Estimated by a model fitted to DFT

[ML-predicted r2SCAN+rVV10] Li (110)/O-ended PtCoO2 (0001) stack (remark: this method has passed no lab check, and failed one on pairs that react): work of separation = 5.16 J/m²
[ML-predicted r2SCAN+rVV10] monoclinic CuAl (001) deposited on β-ThCl4 (001) (remark: this method failed a lab check: work of separation): work of separation = 0.63 J/m²
[ML-predicted r2SCAN+rVV10] face-centered cubic Ag (111) deposited on orthorhombic Ca2Si (001) (remark: this method failed a lab check: work of separation): work of separation = 1.47 J/m²
[ML-predicted r2SCAN+rVV10] hexagonal YB2 (10-11) deposited on tetragonal CaMoO4 (001) (remark: this method failed a lab check: work of separation): work of separation = 1.41 J/m²
[ML-predicted r2SCAN+rVV10] CsCl-type NdCd (110) deposited on orthorhombic SrCaSn (100) (remark: this method failed a lab check: work of separation): work of separation = 1.15 J/m²
[ML-predicted r2SCAN+rVV10] orthorhombic Cs2S3 (110) deposited on hexagonal CaIn2P2 (0001): work of separation = 0.62 J/m²
[ML-predicted r2SCAN+rVV10] cubic Na2Se (110) deposited on cubic InP (110): work of separation = 0.52 J/m²
[ML-predicted r2SCAN+rVV10] Cmcm YGe(001) on Pnma NiGe(011): work of separation = 2.11 J/m²
[ML-predicted r2SCAN+rVV10] cubic YP (100) deposited on cubic Rb2Se (111) (remark: this method failed a lab check: work of separation): work of separation = 0.24 J/m²
[ML-predicted r2SCAN+rVV10] cubic Co2MnSi (111) deposited on bcc Li (100): work of separation = 2.64 J/m²
[ML-predicted r2SCAN+rVV10] trigonal Ni2In3 (10-10) deposited on trigonal HfTe2 (0001): work of separation = 0.85 J/m²
[ML-predicted r2SCAN+rVV10] cubic Laves phase YPt2 (111) deposited on cubic ZrRu (111): work of separation = 3.61 J/m²
[ML-predicted r2SCAN+rVV10] orthorhombic MoP2 (010) deposited on ε-ZnO2H2 (001) (remark: this method failed a lab check: work of separation): work of separation = 1.09 J/m²
[ML-predicted r2SCAN+rVV10] hexagonal Zr5Si3 (10-10) deposited on cubic LaSn3 (110): work of separation = 2.56 J/m²
[ML-predicted r2SCAN+rVV10] hexagonal Nb3Te4 (10-10) deposited on tetragonal W2B (101): work of separation = 2.45 J/m²
[ML-predicted r2SCAN+rVV10] rhombohedral La4Ti3O12 (0001) deposited on monoclinic BiVO4 (11-1): work of separation = 0.9 J/m²
[ML-predicted r2SCAN+rVV10] hexagonal TaS2 (0001) deposited on rock-salt ThP (100): work of separation = 1.54 J/m²
[ML-predicted r2SCAN+rVV10] η′-Cu6Sn5 (110) deposited on hcp Os (10-11): work of separation = 3.96 J/m²
[ML-predicted r2SCAN+rVV10] cubic TiW (110) [bcc (110)] deposited on cubic MgAg (100): work of separation = 2.7 J/m²
[ML-predicted r2SCAN+rVV10] tetragonal CuMnAs (100) deposited on α-Pt2Si (112): work of separation = 2.54 J/m²
[ML-predicted r2SCAN+rVV10] Pnma Sr3SiO(100) on Fm-3m NaBr(110): work of separation = 0.46 J/m²
[ML-predicted r2SCAN+rVV10] orthorhombic FeB (110) deposited on D8m V5Si3 (100): work of separation = 4.67 J/m²
[ML-predicted r2SCAN+rVV10] P63/mmc Hf2S(0001) on P6/mmm HfB2(10-11): work of separation = 4.34 J/m²
[ML-predicted r2SCAN+rVV10] L10 NbIr (100) deposited on tetragonal AgGaS2 (101) (remark: this method failed a lab check: work of separation): work of separation = 2.61 J/m²
[ML-predicted r2SCAN+rVV10] Pa-3 CuS2(110) on P63/mmc PtSb(10-10): work of separation = 0.73 J/m²
[ML-predicted r2SCAN+rVV10] Fm-3m Al(111) on R-3c RhF3(0001) (remark: this method failed a lab check: work of separation): work of separation = 4.69 J/m²
[ML-predicted r2SCAN+rVV10] Pm-3m LaSn3(100) on P63/mmc Ru(0001): work of separation = 3.12 J/m²
[ML-predicted r2SCAN+rVV10] cubic BaTe (100) deposited on hexagonal MoSe2 (0001): work of separation = 0.32 J/m²
[ML-predicted r2SCAN+rVV10] orthorhombic CaTi2O4 (001) deposited on orthorhombic SnS (100) (remark: this method failed a lab check: work of separation): work of separation = 1.03 J/m²
[ML-predicted r2SCAN+rVV10] bcc V (100) deposited on orthorhombic SrCaGe (100) (remark: this method failed a lab check: work of separation): work of separation = 1.34 J/m²
[ML-predicted r2SCAN+rVV10] orthorhombic GaO2H (100) deposited on rock-salt CdO (100): work of separation = 0.65 J/m²
[ML-predicted r2SCAN+rVV10] tetragonal MoO2 (100) deposited on tetragonal CuAl2 (101): work of separation = 2 J/m²